# Properties predicted by machine learning for possibly hypothetical materials

Q: What does an ML model of a dielectric-dependent hybrid + spin-orbit coupling give for AgTaO₃/BiAlO₃ on LaGaO₃(001) (remark: this method failed a lab check)?
A: The Ec(BiAlO₃) - Ec(AgTaO₃) is -0.50 eV.

Task: estimate the ML-r2SCAN+rVV10 result for a (110)-oriented HfGa surface [No. 123].
Answer: γ_surf 1.82 J/m²

Task: estimate the ML-r2SCAN+rVV10 result for a CuInS₂(101)/InSe(0001) (P6̄m2) stack (remark: this method failed a lab check).
Answer: work per unit area to separate the interface into two free surfaces 0.22 J/m²

Task: estimate the ML-DFT (r2SCAN) result for Nd₄AsTe₃ [No. 81].
Answer: E_f -1.71 eV per atom